Machine-learning estimates, not calculations

[estimated r2SCAN+rVV10] MgI2(01-11)/SrMg2Sb2(0001): interfacial work of separation = 0.41 J/m^2
[estimated r2SCAN+rVV10] fcc Co(110)/HfTe5(010): interfacial work of separation = 1.34 J/m^2